Surrogate-model predictions

B4 zinc(II) oxide, interstitial N complexed with a Be-for-Zn substitution; estimated HSE (remark: shallow levels aren't counted); charge-state transition level (0/1-) referenced to the VBM 1.97 eV
c-elemental silicon, substitutional Pt dopant complexed with a substitutional Pd dopant; ML-predicted HSE (remark: shallow levels aren't counted); charge-state transition level (1+/0) referenced to the VBM 0.27 eV
θ-aluminium oxide, Mg-for-Al substitution complexed with a Cl-for-O substitution; surrogate HSE (remark: shallow levels aren't counted); charge-state transition level (1+/0) referenced to the VBM 0.26 eV
monoclinic HfO2 [P21/c], P on Hf's site next to interstitial O; ML-predicted HSE (remark: shallow levels aren't counted); charge-state transition level (1-/3-) referenced to the VBM 4.48 eV